These calculated values have been blurred a little, so none is exact.

Next is GaSe(0001) [P6_3/mmc] deposited on tetragonal AlInP2(112) [zincblende (110)], where approximate r2SCAN+rVV10 with HSE06 band edges puts the valence-band edge of GaSe above that of AlInP2 at about 0.54 eV.
For the valence-band edge of FeAs2 above that of ZnO for orthorhombic FeAs2(010) deposited on hexagonal ZnO(11-20), the approximate r2SCAN+rVV10 with HSE06 band edges value is about 1.8 eV.
Note on monoclinic MgWO4(010) deposited on orthorhombic Ge2ON2(010): valence-band edge of MgWO4 above that of Ge2ON2 with approximate r2SCAN+rVV10 with HSE06 band edges is about -2.01 eV.
Estimated valence-band edge of InGaO3 above that of Na2S for P63/mmc InGaO3(10-12) on Fm-3m Na2S(110) (approximate r2SCAN+rVV10 with HSE06 band edges): -1.69 eV.
In approximate r2SCAN+rVV10 with HSE06 band edges, the valence-band edge of ThO2 above that of OsSb2 associated with cubic ThO2(110) deposited on orthorhombic OsSb2(110) is about -2.58 eV.
Going by approximate r2SCAN+rVV10 with HSE06 band edges, the valence-band edge of AlN above that of CaMgC2O6 for hexagonal AlN(10-10) deposited on rhombohedral CaMgC2O6(10-14) should be 1.71 eV.
We consider tetragonal MgGeAs2(110) deposited on cubic La2O3(110), for which the approximate r2SCAN+rVV10 with HSE06 band edges valence-band edge of MgGeAs2 above that of La2O3 is 2.55 eV.
The approximate r2SCAN+rVV10 with HSE06 band edges result for the valence-band edge of Ca2Si above that of Gd3NbO7 of orthorhombic Ca2Si(011) deposited on orthorhombic Gd3NbO7(100) (remark: 4f levels left out) is 2.96 eV.
If approximate r2SCAN+rVV10 with HSE06 band edges is used for Fm-3m Mg2Ge(110) on R-3c InF3(01-12), the resulting valence-band edge of Mg2Ge above that of InF3 is about 5.99 eV.
In the approximate r2SCAN+rVV10 with HSE06 band edges description of cubic YNiBi(110) deposited on cubic ThO2(110), the valence-band edge of YNiBi above that of ThO2 is about 5.31 eV.
When R3m Sb2TeSe2(0001) on P-3m1 Mg3Sb2(10-11) is treated with approximate r2SCAN+rVV10 with HSE06 band edges, the valence-band edge of Sb2TeSe2 above that of Mg3Sb2 is about -1.3 eV.
Our approximate r2SCAN+rVV10 with HSE06 band edges estimate of the valence-band edge of LaLuO3 above that of PbS for orthorhombic LaLuO3(001) deposited on cubic PbS(110) is about -2.39 eV.
Evaluating the valence-band edge of HfS2 above that of SnSb2Te4 for trigonal HfS2(0001) deposited on rhombohedral SnSb2Te4(0001) with approximate r2SCAN+rVV10 with HSE06 band edges gives -1.82 eV.
Within approximate r2SCAN+rVV10 with HSE06 band edges, the valence-band edge of Ca2ZnN2 above that of BiO2 for tetragonal Ca2ZnN2(110) deposited on monoclinic BiO2(001) comes to about 2.35 eV.
The approximate r2SCAN+rVV10 with HSE06 band edges result for the valence-band edge of SiO2 above that of Li2CN2 of P41212 SiO2(100) on I4/mmm Li2CN2(101) is -3.04 eV.
The valence-band edge of HgCdTe2 above that of Ga2AsP for P-4m2 HgCdTe2(100) [zincblende (110)] on P-4m2 Ga2AsP(100) [zincblende (110)], according to approximate r2SCAN+rVV10 with HSE06 band edges, is -0.2 eV.
The approximate r2SCAN+rVV10 with HSE06 band edges prediction for the valence-band edge of BaAu2O4 above that of ZnS of I41/a BaAu2O4(112) on F-43m ZnS(110) is about -0.9 eV.
[approximate r2SCAN+rVV10 with HSE06 band edges] The valence-band edge of Sr2Ta2O7 above that of ZnSe for orthorhombic Sr2Ta2O7(010) deposited on cubic ZnSe(110) is -2.9 eV.
